# Predictions of a model fitted to DFT for possibly hypothetical materials (not first-principles results)

Within ML-r²SCAN+rVV10 with HSE06 band edges, orthorhombic BiVO4(010) grown on Ta3N5(001) is found to have a valence band step from Ta3N5 to BiVO4 of -2.01 eV. Within ML-r²SCAN+rVV10 with HSE06 band edges, P21/m Bi2In4S9(001) on Pnma Bi2Se3(100) is found to have a valence band step from Bi2Se3 to Bi2In4S9 of -0.25 eV. Within ML-r²SCAN+rVV10 with HSE06 band edges, ZnTe(110) grown on PdSe2(001) is found to have a valence band step from PdSe2 to ZnTe of -0.23 eV. Within ML-r²SCAN+rVV10 with HSE06 band edges, R-3m MgB9N(0001) on Pnma GdAlO3(100) (remark: 4f levels left out) is found to have a valence band step from GdAlO3 to MgB9N of 3.03 eV. Within ML-r²SCAN+rVV10 with HSE06 band edges, MgGeAs2(110) grown on tetragonal GeO2(100), coincidence cell 2 is found to have a valence band step from GeO2 to MgGeAs2 of 3.18 eV. Fm-3m NaBr(100) on F-43m CdTe(110) was studied in ML-r²SCAN+rVV10 with HSE06 band edges, where its valence band step from CdTe to NaBr equals -1.89 eV. SrZnO2(001) grown on cubic ZrO2(111) was studied in ML-r²SCAN+rVV10 with HSE06 band edges, where its valence band step from ZrO2 to SrZnO2 equals 0.26 eV. Within ML-r²SCAN+rVV10 with HSE06 band edges, Pm-3m BaZrO3(110) on Pnma Ca3SiO(110) is found to have a valence band step from Ca3SiO to BaZrO3 of -4.62 eV. B6As(01-12) grown on hexagonal ZnS(0001)A [4H polytype] was studied in ML-r²SCAN+rVV10 with HSE06 band edges, where its valence band step from ZnS to B6As equals 0.13 eV. Within ML-r²SCAN+rVV10 with HSE06 band edges, P4/nmm CaHCl(001) on P42/mnm MgF2(100) is found to have a valence band step from MgF2 to CaHCl of 4.36 eV. Within ML-r²SCAN+rVV10 with HSE06 band edges, Cu3TaS4(100) grown on LiNbO2(0001) is found to have a valence band step from LiNbO2 to Cu3TaS4 of -2.07 eV. Within ML-r²SCAN+rVV10 with HSE06 band edges, P31c Si3N4(10-10) on R-3m GaInO2(01-12) is found to have a valence band step from GaInO2 to Si3N4 of -1.01 eV. Within ML-r²SCAN+rVV10 with HSE06 band edges, c-BN(100) grown on KBrO3(11-20) is found to have a valence band step from KBrO3 to BN of 1.00 eV. Pnma MoO3(100) on P21/c TaON(111) was studied in ML-r²SCAN+rVV10 with HSE06 band edges, where its valence band step from TaON to MoO3 equals -2.19 eV. Si(111) grown on BiInO3(010) was studied in ML-r²SCAN+rVV10 with HSE06 band edges, where its valence band step from BiInO3 to Si equals 1.97 eV. monoclinic HfZrO4(001) [ferroelectric hafnia (100)] grown on CdTe(100) was studied in ML-r²SCAN+rVV10 with HSE06 band edges, where its valence band step from CdTe to HfZrO4 equals -3.58 eV. Na2S5(011) grown on GaSb(110) was studied in ML-r²SCAN+rVV10 with HSE06 band edges, where its valence band step from GaSb to Na2S5 equals -1.52 eV. Within ML-r²SCAN+rVV10 with HSE06 band edges, ZrS2(0001) grown on RuGa2(001), coincidence cell 2 is found to have a valence band step from RuGa2 to ZrS2 of -1.33 eV. Within ML-r²SCAN+rVV10 with HSE06 band edges, Si(110) grown on LiZnN(110), coincidence cell 2 is found to have a valence band step from LiZnN to Si of 1.11 eV. Y2Ge2O7(001) grown on tetragonal HfO2(101), coincidence cell 4 was studied in ML-r²SCAN+rVV10 with HSE06 band edges, where its valence band step from HfO2 to Y2Ge2O7 equals -0.55 eV. Within ML-r²SCAN+rVV10 with HSE06 band edges, orthorhombic SrZrO3(010) grown on BaMgF4(010) is found to have a valence band step from BaMgF4 to SrZrO3 of 3.31 eV. AcBr3(10-10) grown on LiO(0001) was studied in ML-r²SCAN+rVV10 with HSE06 band edges, where its valence band step from LiO to AcBr3 equals -2.66 eV. HfSe3(001) grown on Si(100) was studied in ML-r²SCAN+rVV10 with HSE06 band edges, where its valence band step from Si to HfSe3 equals -0.04 eV. monoclinic BiVO4(010) grown on SrCaGe(001) was studied in ML-r²SCAN+rVV10 with HSE06 band edges, where its valence band step from SrCaGe to BiVO4 equals -2.71 eV.